All results below come from a machine-learned surrogate that estimates what the named method would give; none is a calculation or measurement. Some random noise has been added.

The ML-predicted HSE06 number for the binding energy (cost of moving the two defects far apart, all species neutral) of substitutional W on the Si site in the first coordination shell of Ga substituting for Si in silicon is -0.2 eV.
The predicted total binding energy (neutral cluster relative to all its separate neutral parts, positive if bound) for a cluster of one Bi and three As substituted next to a vacancy in Ge, using ML-predicted HSE06, is 6.06 eV.
Result for the nearest-neighbour configuration of substitutional P on the Se site and a vacancy left by a missing Se atom in zinc-blende ZnSe, ML-predicted HSE06 level, pair binding energy (neutral charge states, negative if unbound): 2.3 eV.
For the Sc_i defect at the boundary between Ge(001) and a film of amorphous SiO2 (remark: an idealized interface; a learned potential made the glass), ML-predicted r2SCAN gives the segregation energy per atom (most stable interface position minus a position inside the semiconductor) as -3.9 eV.
In the case of a single As atom replacing Si at the interface between Hf2Cu and Si(001) (remark: an idealized interface), the interface segregation energy from ML-predicted r2SCAN is -1.1 eV.
The ML-predicted r2SCAN+rVV10 result for the work of adhesion (energy per area to part the interface into relaxed surfaces, leaving the impurity where the energy is lower) of W(110) on rock salt-type TiN(110) with 3/4 ML of Cl where the two meet (remark: this method has passed no lab check, and failed one on pairs that react) is 2.3 J/m2.
Our ML-predicted r2SCAN+rVV10 estimate of the relaxed separation energy per unit area for the Be(0001)/rutile-type MgF2(101) stack with H impurities at 4.9e14 cm⁻² between the layers (remark: this method failed a lab check: a work of adhesion's change between two substrates) is 0.4 J/m².
